Estimates, from a fitted model

# ML-estimated static dielectric constant; ML-estimated formation enthalpy [eV/atom]
ZrZnO3, 22 -3.0
rubidium strontium tantalum oxide Rb2SrTa2O7, 35 -3.0
Ba3Ge6I2O12, 10 -2.2
Rb2Bi2TeP8O26, 12 -2.2
manganese zinc nickel fluoride Mn2Zn3Ni2F18, 6.3 -2.4
Lu2NiO4, 18 -3.0
MnCuGe4O10, 9 -1.8
calcium erbium bismuth oxide Ca4ErBi3O10, 20 -2.5